Machine-learning estimates, not calculations

compound & symmetry & system & theory & remark & result \\
\hline
3C-SiC & - & -2 state of Ti substituting C and migrating via a C vacancy & surrogate HSE06 & - & migration barrier 4.98 eV \\
monoclinic HfO2 & P21/c & Al in place of one Hf atom paired with an extra, interstitial O atom & ML-estimated HSE06 & shallow levels aren't counted & +2/+1 thermodynamic level (from VBM) 0.38 eV \\
monoclinic ZrO2 & - & Ta at a Zr site next to W substituting for Zr & ML-predicted HSE06 & - & reaction energy gain for Ta_Zr(+1) + W_Zr(0) → Ta_Zr–W_Zr(+1) 0.08 eV \\
α-Al2O3 & R-3c & Fe atom at an interstitial site beside Cd replacing an Al atom & ML-HSE06 & shallow levels aren't counted & transition level above valence band (+1/0) 3.59 eV \\